Machine-learned estimates follow: all values approximate what the named method would give, and none is a calculation or measurement. Some random noise has been added.

Estimated relaxed separation energy per unit area for a layer of In(101) on a substrate of FeB-type TiSi(210) with Mn at a coverage of 1/4 ML sandwiched between them (remark: not checked against measurements) (surrogate r2SCAN): 1.68 J/m².
The surrogate r2SCAN prediction for the impurity-modified work of separation of a film of In(101) on polar orthorhombic hafnia-type ZrO2(210) with S at a dose of 1.3e15 cm^-2 at the interface (remark: not checked against measurements) is about 0.6 J/m².
Entry for Cu(111) on MoO2(010) (tugarinovite structure) with C at a coverage of 3/4 ML trapped beneath the film (remark: this method has passed no lab check, and failed one on pairs that react): surrogate r2SCAN+rVV10 work of separation after relaxation = 0.70 J/m2.
Note that the surrogate r2SCAN+rVV10 relaxed interfacial work of separation for K(110) on B-ended CuAl2-type Ta2B(001) with an amount of Cl equivalent to 1.57 ML trapped beneath the film (remark: this method has passed no lab check, and failed one on pairs that react) is 0.9 J/m2.
Property: work of separation (relaxed, with the impurity staying on whichever surface gives the lower energy); system: Ru(0001) on BaO-ended BaZrO3(001) (cubic perovskite structure) with 9.5 atoms/nm² of B where the two meet (remark: this method failed a lab check: a work of adhesion's change between two substrates); surrogate r2SCAN+rVV10 value: 2.55 J/m2.
In surrogate r2SCAN+rVV10, the work of separation (relaxed separated slabs minus the joined interface, per unit area, with the impurity on its preferred side) associated with the Pt3Sn(111)/S-ended Ti2SC(0001) (211 MAX structure) junction incorporating 0.94 ML of B (remark: this method has passed no lab check, and failed one on pairs that react) is about 2.0 J/m².
The interfacial work of separation obtained with surrogate r2SCAN for Cr(110) on ZrO2(111) (baddeleyite structure) with 10.1 C atoms per square nanometre where the two meet (remark: not checked against measurements) is 0.8 J/m².
When the K(110)/TaN-ended tungsten carbide-type TaN(10-11) interface with a sheet density of 8.9e14 B atoms per cm² (remark: not checked against measurements) is treated with surrogate r2SCAN, the work of adhesion (energy per area to part the interface into relaxed surfaces, leaving the impurity where the energy is lower) is about 1.2 J/m².
System: Sr-ended orthorhombic perovskite-type SrHfO3(101) coated with Pt(001), with 12.1 atoms/nm² of Ti at the boundary (remark: this method failed a lab check: a work of adhesion's change between two substrates); functional: surrogate r2SCAN+rVV10; work of separation (relaxed, with the impurity staying on whichever surface gives the lower energy): about 2.0 J/m².
Checked the surrogate r2SCAN+rVV10 relaxed work of separation (cost per unit area of detaching the film, with the impurity on the more favourable face) for the W(110)/B-ended Mo2B(001) (CuAl2 structure) interface after the addition of a sheet density of 1.3e15 Zr atoms per cm² (remark: this method has passed no lab check, and failed one on pairs that react) and got 4.6 J/m².
When the Ru(0001)/O-ended delafossite-type PdCoO2(0001) interface with 2.1e14 atoms/cm² of N (remark: this method has passed no lab check, and failed one on pairs that react) is treated with surrogate r2SCAN+rVV10, the work of separation is 3.1 J/m².
If surrogate r2SCAN is used for RuAl(110) in contact with Mg-ended KMgF3(001) (cubic perovskite structure) across an interface containing 1.1e15 atoms/cm² of Zr (remark: not checked against measurements), the resulting separation energy per unit area (after relaxation, impurity kept on the side that minimizes the energy) is about 0.7 J/m².
For a system consisting of an overlayer of Ni(111) on TaN(001) (rock salt structure) with Mg impurities at 3.1e14 cm⁻² at the buried interface (remark: this method has passed no lab check, and failed one on pairs that react), the surrogate r2SCAN+rVV10 relaxed film-substrate work of separation is about 2.57 J/m2.
Going by surrogate r2SCAN+rVV10, the relaxed work of separation (impurity left on the energetically preferred surface) for Ti(0001) bonded to rhombohedral trifluoride-type AlF3(10-10) with P at a dose of 7.5e14 cm^-2 in between (remark: this method failed a lab check: a work of adhesion's change between two substrates) should be 1.1 J/m2.
The table lists the surrogate r2SCAN+rVV10 relaxed adhesion energy (work per area to split the interface, minimized over which surface keeps the impurity) for TiAl(101) bonded to TaB(111) (CrB structure) with 11.1 atoms of B per square nanometre in between (remark: this method has passed no lab check, and failed one on pairs that react) as 4.1 J/m2.
